These calculated values have been blurred a little, so none is exact.

According to approximate r²SCAN+rVV10 with HSE06 band edges, the valence offset (film less substrate) for Fm-3m NaI(100) on F-43m LiZnN(100) equals about -1.70 eV.
For a system consisting of a Σ9(221) grain boundary in Ir with its roomy atom taken out, the approximate HSE06 (Ansatz, on a learned potential's structure, coarse mesh) segregation energy per defect is -1.20 eV.
The approximate DFT-r2SCAN value of the energy relative to the main interface site (in place of Si, in the first atomic layer of Si) for Ge on (001) Si with Se substitution for either Ge or Si at the interface (at a coverage of 1.69 × 10¹⁴ atoms cm⁻²) is about -0.05 eV.
Method: approximate r²SCAN+rVV10 with HSE06 band edges; property: electron barrier from the lower sheet into the upper; structure: 1L-SbI$_3$/1L-MoTe$_2$; value: about -0.1 eV.
Here the solute-vacancy binding energy (positive if they attract) for the Nb–vacancy pair moving on the Al sublattice in Al (Fm$\bar{3}$m, No. 225, fcc) is given by approximate DFT-r2SCAN as about 0.2 eV.
With approximate HSE06 + spin-orbit coupling, the electron barrier from the first layer into the second for the ZnSeTe (Te fraction 0.6875)/MgSeTe (Te fraction 0.0625) heterojunction, pseudomorphic on InP(001) is 0.06 eV.
Checked the approximate DFT-r2SCAN energy relative to the main interface site (in place of Si, in the second atomic layer of Si0.5Ge0.5) for Si$_{0.5}$Ge$_{0.5}$ on (001) Si with B substitution for either Ge or Si at the interface (at a coverage of 1.69 × 10¹⁴ atoms cm⁻²) (remark: the alloy is an ordered stand-in) and got about 0.02 eV.
The approximate DFT-r2SCAN functional places the lowest energy found relative to the nearest pair (charge -1, 3.85 Å apart) for the Ga–Zn complex (GaAl–ZnAl) in α-Al$_2$O$_3$ at about 0.0 eV.
